Ca₂La₂O₅ (Pnma) by ML-r2SCAN -> m*_pol (electron) 2.09 m_0
TmIn₃(100) (Pm3̄m) on an YPo(100) (Fm3̄m) substrate by ML-r2SCAN+rVV10 -> contact potential difference 0.49 eV
OsRu₂O₆ (Cmmm) by ML-r2SCAN -> abs(P(EF)) 0.0 %
Mg₂Ti₃O₈ (P4₃32), at 300 K by ML-r2SCAN -> polycrystalline lattice thermal conductivity (100 nm grain size) 4.23 W m-1 K-1
CaMn(PO₄)₂ (C2/m) by ML-HSE06 -> real part of the refractive index 1.90
Si2TePdO9 (Cc) by ML-r2SCAN+rVV10 -> density-of-states mass of conduction electrons 5.7 m_0
SrY₄ZnSeO₇ (Pm) by ML-r2SCAN shifted to the HSE06 gap -> index of refraction along c at a wavelength of 589 nm 2.10
YAlO₄ (Pbam) by ML-r2SCAN -> elastic stiffness C44 90.8 GPa